About these data: all values are estimated by a machine-learned model of the named method and are neither calculated nor measured. Some random noise has been added.

For Ni at an interstitial site next to one Zn atom in place of a host Cd atom in CdTe, the defect-pair binding energy (all species neutral, positive for attraction) at the ML-HSE06 level of theory is about 0.53 eV.
Here the relaxed separation work (lower of the values for leaving the impurity on the film or on the substrate) for an interface holding Cl impurities at 1.1e15 cm⁻² between Mo(110) and C-ended W2C(110) (ζ-Fe2N structure) (remark: not checked against measurements) is given by ML-r2SCAN as about 0.69 J/m2.
Using ML-HSE06, we find that the pair stabilization energy (energy saved by combining two neutral defects into a neutral complex) for a substitutional Si atom next to Al on the C sublattice in diamond is -0.1 eV.
Q: What is the ML-HSE06 defect-defect binding energy for O substituting for C immediately neighbouring P at a site normally held by C in C (remark: all defects neutral)? A: 2.4 eV.
The full dissociation energy (cost of separating the cluster into a vacancy and individual dopants, all neutral) obtained with ML-HSE06 for a single S3V defect in Si is 8.2 eV.
The ML-r2SCAN value of the work of separation (relaxed, with the impurity staying on whichever surface gives the lower energy) for the Cr(110)/antifluorite-type Na2O(111) stack with 0.88 ML of B between the layers (remark: not checked against measurements) is 0.9 J/m2.
In this work, the work of separation for Cu(111)/Y2O3(110) (bixbyite structure) with 1/3 ML of B between film and substrate (remark: this method failed a lab check: a work of adhesion's change between two substrates) at the ML-r2SCAN+rVV10 level is 2.3 J/m2.
According to ML-HSE06, the neutral-pair binding energy (positive when the pair is more stable than its separate neutral parts) for monolayer MoSe2 with a single Cl atom replacing Se sitting right next to Ni at a site normally held by Mo equals 2.5 eV.
The interface segregation energy (referenced to the dopant inside the semiconductor, negative if the best interface site attracts it) that ML-r2SCAN assigns to Be on the Si sublattice placed at the amorphous Ga0.9Al0.1O1.5-on-Si(001) interface (remark: an idealized interface; a learned potential made the glass) is about -0.7 eV.
Based on ML-r2SCAN, the bulk-to-interface transfer energy (dopant energy at the best interface site minus that in the semiconductor) for substitutional In on the Si site at the junction of Nb3Sn and Si(110) (remark: an idealized interface) is estimated at -1.5 eV.
In the case of germanium containing the Au_i defect attached to a vacancy whose nearest neighbours include four Te, the incremental binding energy (separate cluster and interstitial minus the combined complex, all neutral) from ML-HSE06 is about 1.2 eV.
For NiGe(210) (MnP structure) covered first with Mn at a coverage of 0.58 ML and then with Cu(111) (remark: this method has passed no lab check, and failed one on pairs that react), ML-r2SCAN+rVV10 gives the relaxed separation energy per unit area as 3.0 J/m2.
